# Estimates from a network trained on simulations (not first-principles results)

1. VOF6 (R-3), neutral O vacancy, O-rich: ML-r2SCAN+U energy of formation 2.93 eV